# Estimates from a network trained on simulations for known or invented materials (not simulated directly)

| crystal | space group | method | effective mass (holes) [mₑ] |
|---|---|---|---|
| Sr2CePbO6 | P2/m | ML-r²SCAN | 2.10 |
| Cs₃SbO₄ | C2 | ML-r2SCAN+rVV10 | 9.5 |
| HgMg₃Cl₈ | R3̄m | ML-r2SCAN+rVV10 | 2.25 |
| C₁₂H₂₀MoN₂ | P1̄ | ML-r2SCAN+rVV10 | 16.3 |
| Mg₂(SO₄)S | Imma | ML-r2SCAN+rVV10 | 1.63 |
| Ba₃Ca₄In₁₃Sn₆As₃ | R3 | ML-r2SCAN+rVV10 | 0.53 |
| RbKZrSe₃ | P2₁/m | ML-r2SCAN+rVV10 | 1.16 |
| NaGe₂N₃ | Cmc2₁ | ML-r2SCAN+rVV10 | 2.13 |